Q: What does ML-r2SCAN give for monoclinic Ga(HF)(BF4)2F [P2_1/m, monoclinic]?
A: The electron effective mass is 0.89 m₀.

Task: estimate the ML-r2SCAN result for monoclinic CaSc4S7 [Cm, monoclinic].
Answer: electron effective mass 0.72 m₀

Task: estimate the ML-r2SCAN result for monoclinic Li2S5O16 [C2/c, monoclinic].
Answer: electron effective mass 0.85 m₀

Task: estimate the ML-r2SCAN+rVV10 result for AgInAl4Te8 [Pbcn].
Answer: electron effective mass 0.40 m₀